Surrogate-model predictions

crystal; space group; system; functional; remark; result
wurtzite AlN; P63mc; Mg on Al's site next to Re on Al's site; ML-predicted HSE06 hybrid DFT; shallow levels aren't counted; (0/+1) donor level above the valence band 2.63 eV
alpha-quartz silica; -; K-F pair (K_i–F_i); surrogate HSE06 hybrid DFT; shallow levels aren't counted; (0/+1) donor level above the valence band 0.93 eV
4H-silicon carbide; -; Na-vacancy pair (Na_i–Va_C); surrogate HSE06 hybrid DFT; shallow levels aren't counted; (-1/0) acceptor level above the valence band 2.14 eV
alpha-aluminum oxide; -; Li-Ti pair (Li_i–Ti_Al); ML-HSE06 hybrid DFT; shallow levels aren't counted; (-2/0) transition level above the valence band 7.86 eV